Estimates for ideal, clean interfaces

rhombohedral Bi(01-12) on hexagonal Ta4AlC3(0001) | estimated r²SCAN+rVV10 | work of separation 2.79 J/m²
cubic Lu2O3(110) on cubic Y2O3(110) | estimated r²SCAN+rVV10 | work of separation 2.75 J/m²
cubic Fe(110) on tetragonal ScVO4(110) | estimated r²SCAN+rVV10 (remark: this method failed a lab check: work of separation) | work of separation 1.78 J/m²
Sr(001) on a Pd-terminated delafossite-structured PdCoO2(0001) substrate | estimated r²SCAN+rVV10 (remark: this method has passed no lab check, and failed one on pairs that react) | work of separation 2.71 J/m²
tetragonal Rb2CaH4(001) on trigonal ZrSe2(0001) | estimated r²SCAN+rVV10 | work of separation 0.23 J/m²
cubic Cu3NbS4(100) on tetragonal LiOH(001) | estimated r²SCAN+rVV10 | work of separation 0.53 J/m²
hcp Tl(10-10) on orthorhombic SrSnO3(010) | estimated r²SCAN+rVV10 (remark: this method failed a lab check: work of separation) | work of separation 0.93 J/m²
hexagonal Ti2GaC(0001) on bcc Cs(110) | estimated r²SCAN+rVV10 | work of separation 0.75 J/m²
L12 VRh3(110) on tetragonal CuGaSe2(110) | estimated r²SCAN+rVV10 (remark: this method failed a lab check: work of separation) | work of separation 2.57 J/m²
monoclinic Sr2B2O5(001) on pyrochlore La2Zr2O7(110) | estimated r²SCAN+rVV10 | work of separation 1.16 J/m²
tetragonal CuAu(101) on orthorhombic YSi(010) | estimated r²SCAN+rVV10 | work of separation 2.69 J/m²
cubic Co2MnSi(111) on orthorhombic BaI2(001) | estimated r²SCAN+rVV10 (remark: this method failed a lab check: work of separation) | work of separation 0.86 J/m²
δ-UO3(100) on monoclinic Ba2ZnO3(001) | estimated r²SCAN+rVV10 | work of separation 1.66 J/m²
P63/mmc CrSb(10-10) on Pm-3m PaIr3(100) | estimated r²SCAN+rVV10 | work of separation 3.44 J/m²
P4/mmm FePt(001) on I-42m Zr3GeO8(001) | estimated r²SCAN+rVV10 (remark: this method failed a lab check: work of separation) | work of separation 2.25 J/m²
Ce(001) on Sr-ended SrSnO3(010) (orthorhombic perovskite structure) | estimated r²SCAN+rVV10 (remark: this method failed a lab check: a work of adhesion's change between two substrates) | work of separation 1.53 J/m²
fcc Ag(100) on bcc K(110) | estimated r²SCAN+rVV10 | work of separation 0.9 J/m²
tetragonal Pd4Se(100) on cubic HoTl(110) | estimated r²SCAN+rVV10 | work of separation 3.56 J/m²
monoclinic Pt6Si5(001) on tetragonal NbAs(101) | estimated r²SCAN+rVV10 | work of separation 3.08 J/m²
tetragonal Nb3Si2(111) on tetragonal MoO2(101) | estimated r²SCAN+rVV10 | work of separation 3.45 J/m²
TaN(10-10) [P-6m2] on orthorhombic LaYO3(001) | estimated r²SCAN+rVV10 (remark: this method failed a lab check: work of separation) | work of separation 1.64 J/m²
fcc Pt(100) on tetragonal AgGaS2(101) | estimated r²SCAN+rVV10 (remark: this method failed a lab check: work of separation) | work of separation 2.14 J/m²
tetragonal WB(112) on cubic Sc3InN(100) | estimated r²SCAN+rVV10 | work of separation 4.16 J/m²
I41md NbP(001) on I4/mcm Hf2Ge(101) | estimated r²SCAN+rVV10 | work of separation 4.05 J/m²
ferroelectric orthorhombic HfO2(110) on rhombohedral SrZrN2(10-14) | estimated r²SCAN+rVV10 | work of separation 2 J/m²
Fm-3m Ag(111) on Cmcm TlI(001) | estimated r²SCAN+rVV10 (remark: this method failed a lab check: work of separation) | work of separation 0.67 J/m²
Sc(0001) on ZnWO4(010) (wolframite structure) | estimated r²SCAN+rVV10 (remark: this method failed a lab check: a work of adhesion's change between two substrates) | work of separation 3.27 J/m²
P-31m Ta2N(0001) on P-62m TaN(10-10) | estimated r²SCAN+rVV10 | work of separation 6.21 J/m²
cubic CoGa(110) on α-AlAsO4(10-12) | estimated r²SCAN+rVV10 (remark: this method failed a lab check: work of separation) | work of separation 1.93 J/m²
R-3m RbTmS2(0001) on I4/mmm Ca4As2O(101) | estimated r²SCAN+rVV10 | work of separation 0.63 J/m²
C49 ZrSi2(010) on rhombohedral Ba2NF(10-14) | estimated r²SCAN+rVV10 (remark: this method failed a lab check: work of separation) | work of separation 1.9 J/m²
trigonal Ta2C(01-11) on tetragonal Sn(101) | estimated r²SCAN+rVV10 | work of separation 2.36 J/m²